Estimates, from a fitted model

Each compound, then its ML-estimated zero-frequency dielectric constant
As4Co3S18Sc6: 16
TaGdS4: 19
K4C3SeN2O3: 6.0
CeAgO2: 12
Sc4Se3S3: 19
Ba0.83Ca0.17TiO3: 330
Ca2SrAs2O8: 14
triclinic Gd2Ge4PdO12 (P-1): 10
BiTiYO5: 63
VFeH2S5 (P-1): 9
SmPO3: 12
MnCuAg2O6: 13
Ta3Sr3B2Cl3O12: 16
W2PbRb2O8: 16
La1.94Ba0.06NiO4: 31
W3Tl3YO15: 23
monoclinic KP3PbO9 (P21/c): 13
GaO7V2Zr: 24
NiNb2Ca3O9: 24
FeRb3O3: 10
Cu3La2O6: 18
PbTaLuO6: 22
P0.92Au0.08: 13
Mg0.02Cd0.98Te: 10
Gd2Cr3O12: 10
O3SmY: 21
Zn2GeO3.96Se0.04: 7.3
Ca3Cd3P4O16: 10
Sc6CsGe6IO25: 11
Cd0.7Zn0.3Te: 10
Si0.75Ti0.25Te2: 16
Cu4Sc6O13: 16